Estimated by a model fitted to DFT

## α-Al2O3, Mn on Al's site next to Ta on Al's site
ML-estimated HSE06 results
remark: shallow levels aren't counted
transition level above valence band (0/-1): 6.26 eV

## wurtzite AlN, Zn on Al's site next to interstitial Cr
ML-HSE06 results
remark: shallow levels aren't counted
ε(+3/+2) above the valence band maximum: 0.07 eV

## bulk 2H-WSe2, nearest-neighbour configuration of one Nb atom in place of a host W atom and a single C atom replacing W
estimated HSE06 results
remark: shallow levels aren't counted
-2/-3 level, VBM-referenced: 1.45 eV

## GeO2, In in interstitial configuration with charge +3, rutile
surrogate r2SCAN results
migration enthalpy: 0.57 eV

## zinc-blende GaAs, 1NN complex of the N_As substitutional defect with Br substituting for As
ML-predicted HSE06 results
neutral-state association energy: 0.3 eV

## LiTaO3 (R3c), migration of interstitial tellurium, rhombohedral, charge -2
ML-r2SCAN results
rate-limiting migration barrier: 1.26 eV

## wurtzite GaN, one Si atom in place of a host Ga atom immediately neighbouring the Be interstitial
ML-HSE06 results
remark: shallow levels aren't counted
+3/+1 level, VBM-referenced: 2.81 eV

## Si (silicon), vanadium at an interstitial site adjacent to substitutional Mg
ML-HSE06 results
binding energy of the complex (> 0 is attractive) for E_F at midgap: 2 eV